Estimated by a model fitted to DFT

Q: What does ML-predicted r2SCAN+rVV10 give for the Au(001)/NiSi<sub>2</sub>(110) (fluorite type) interface (remark: this method has passed no lab check, and failed one on pairs that react)?
A: The ideal work of separation (W<sub>sep</sub>) is 2.5 J/m².

Task: estimate the ML-predicted r2SCAN+rVV10 result for Sc<sub>2</sub>C(10-10) on CuInSe<sub>2</sub>(101) (remark: this method failed a lab check: work of separation).
Answer: separation work 2.2 J/m²

Task: estimate the ML-predicted r2SCAN+rVV10 result for SnO<sub>2</sub>(110) on NaI(110).
Answer: separation work 0.5 J/m²

Q: What does ML-predicted r2SCAN+rVV10 give for Ti<sub>3</sub>AlC(100) on KDyS<sub>2</sub>(0001) (remark: this method failed a lab check: work of separation)?
A: The separation work is 0.3 J/m².

Q: What does ML-predicted r2SCAN+rVV10 give for P-3m1 SrMg2N2(0001) on I-42d CuGaS2(101)?
A: The separation work is 1.1 J/m².

Q: What does ML-predicted r2SCAN+rVV10 give for I-42d CuAlTe2(001) on I-42d AgGaSe2(101)?
A: The separation work is 0.8 J/m².

Task: estimate the ML-predicted r2SCAN+rVV10 result for RuAl(100) on ScRh<sub>3</sub>(110).
Answer: separation work 4.6 J/m²

Task: estimate the ML-predicted r2SCAN+rVV10 result for ZrGe<sub>2</sub>(021) on TiGe<sub>2</sub>(111).
Answer: separation work 1.6 J/m²